Machine-learning estimates, not calculations

monoclinic HfO2, W_Hf–Na_Hf pair by ML-DFT-HSE06 (remark: shallow levels aren't counted) → trap level E_t − E_v (2+/+) 0.44 eV